Estimates for ideal, clean interfaces

estimated r2SCAN+rVV10 gives YNi2(111) (Fd-3m) on top of CoGa3(111) (P4_2/mnm) a work of separation of 3.09 J m-2.

estimated r2SCAN+rVV10 predicts that P63/mmc Cr2AlC(0001) on Fm-3m Ir2P(100) has a work of separation of 6.33 J m-2.

estimated r2SCAN+rVV10 gives RuAl(110) (Pm-3m) on top of RuIn3(101) (P4_2/mnm) (remark: this method failed a lab check: work of separation) a work of separation of 2.79 J m-2.

estimated r2SCAN+rVV10 gives CuAu(101) on TaN(10−11) (ε-TaN structure) (remark: this method has passed no lab check, and failed one on pairs that react) a work of separation of 2.66 J m-2.

estimated r2SCAN+rVV10 gives Pm-3m VTc(100) on I4/mcm Hf2Si(101) a work of separation of 4.47 J m-2.

estimated r2SCAN+rVV10 gives BaBr2(100) (Pnma) on top of SiO2(110) (I-42d) a work of separation of 1.1 J m-2.

estimated r2SCAN+rVV10 predicts that PdGe(101) (Pnma) on top of Re(10-11) (P6_3/mmc) has a work of separation of 3.96 J m-2.

estimated r2SCAN+rVV10 gives NbSi2(0001) (P6_222) on top of PbF2(111) (Fm-3m) (remark: this method failed a lab check: work of separation) a work of separation of 1.14 J m-2.